Neural-network predictions for materials that may not exist.

formula	theory	interface energy [J/m²]
La<sub>3</sub>In deposited on 6H-SiC (0001)	ML-r²SCAN	1.12
PtSn on AlSb(001)	ML-r²SCAN	0.20
Ru deposited on SiGe (110)	ML-r²SCAN	0.39
Ru2Si on SiGe(110)	ML-r²SCAN	0.13
Y2C on 3C-SiC(110)	ML-r²SCAN	1.31
ScIr deposited on β-Ga<sub>2</sub>O<sub>3</sub> (-201)	ML-r²SCAN	-1.64
HfH<sub>2</sub> deposited on AlN (0001)	ML-r²SCAN	2.05
ZrGe<sub>2</sub> deposited on InAlP<sub>2</sub> (110)	ML-r²SCAN	0.43
HfGa<sub>2</sub> deposited on β-Ga<sub>2</sub>O<sub>3</sub> (001)	ML-r²SCAN	-0.21
Sc<sub>5</sub>Si<sub>3</sub> deposited on ZnO (000-1)	ML-r²SCAN	-4.71
YSe deposited on ZnO (0001)	ML-r²SCAN	-3.12
ZrGa<sub>2</sub> deposited on H-terminated diamond (111)	ML-r²SCAN	0.42
MoRh3 on InAlAs2(110)	ML-r²SCAN	0.61
Yb<sub>3</sub>Si<sub>5</sub> deposited on InP (001)	ML-r²SCAN	0.18
HfNi2Si2 on AlP(001)	ML-r²SCAN	1.09
YSi deposited on H-terminated diamond (110)	ML-r²SCAN	0.35